Estimated by a model fitted to DFT

According to ML-estimated HSE06, vanadium (V, which isn't a vacancy) on Si's site next to interstitial Cl in diamond cubic Si (Fd-3m) (remark: shallow levels aren't counted) has a (2+/+) defect level above the top of the valence band of 0.11 eV.

According to surrogate HSE06, a complex of B at a Si site and O substituting for Si in 4H-SiC (remark: shallow levels aren't counted) has a +1/0 thermodynamic level (from VBM) of 1.2 eV.

At the ML-HSE06 level, a nearest-neighbor pair of a Ni interstitial and a Nb_La substitution in rhombohedral LaAlO3 (remark: shallow levels aren't counted) shows a transition level above valence band (+4/+3) of 2.06 eV.

At the ML-HSE06 level, a single W atom replacing Se directly beside a single C atom replacing Se in 2H-WSe2 (P63/mmc) (remark: shallow levels aren't counted) shows a ε(-1/-2) referenced to the valence band edge of 1.24 eV.

At the ML-estimated HSE06 level, the first-neighbour pair formed by Hf on the Al sublattice and the Re_Al substitutional defect in corundum (Al2O3) shows a binding energy, neutral complex from neutral partners of 1.74 eV.

According to ML-estimated HSE06, B on Si's site next to Mg on Zr's site in ZrSiO4 (I41/amd) (remark: shallow levels aren't counted) has a (0/-1) level measured from the valence band maximum of 1.05 eV.

At the estimated HSE06 level, a complex of interstitial iron and an extra, interstitial hydrogen atom in MgO (Fm-3m) (remark: shallow levels aren't counted) shows a ε(+1/0) referenced to the valence band edge of 4.64 eV.

According to ML-predicted HSE06, a complex of a lithium atom occupying a gallium site and an oxygen atom at an interstitial site in wurtzite GaN (P63mc) has a fixed-charge binding energy for Li_Ga(0) + O_i(0) → Li_Ga–O_i(0) of 2.05 eV.

At the ML-predicted HSE06 level, Hf on In's site next to Mn on In's site in bixbyite In2O3 shows a neutral-state association energy of 0.12 eV.

According to estimated HSE06, the Se_O-N_i pair in monoclinic ZrO2 (remark: shallow levels aren't counted) has a transition level for +1/-1 relative to the VBM of 2.72 eV.

At the estimated HSE06 level, a nearest-neighbor pair of a K_i interstitial and a potassium atom at an interstitial site in α-quartz SiO2 (P3221) (remark: shallow levels aren't counted) shows a transition level above valence band (+2/0) of 5.05 eV.

At the ML-estimated HSE06 level, the 1NN complex of substitutional Na on the Al site with the V_N defect in w-AlN shows a binding energy (positive if they attract) (Fermi level at the conduction band's bottom) of 0.35 eV.

According to estimated HSE06, the Ni interstitial in charge state +1 in HfO2 (monoclinic) has an activation energy for migration of 2.66 eV.

According to ML-estimated HSE06, As on Mo's site next to Te on S's site in 2H-MoS2 (P63/mmc) has an energy gain upon As_Mo(-1) + Te_S(0) → As_Mo–Te_S(-1) of 0.26 eV.

According to surrogate HSE06, C on Te's site next to interstitial O in zinc-blende CdTe (F-43m) has a binding energy with the Fermi level at the valence band's top of 0.94 eV.

At the ML-HSE06 level, the C_i-Na_i complex in β-Ga2O3 (C2/m) shows a Fermi-level-dependent binding energy at the conduction band's bottom of 0.37 eV.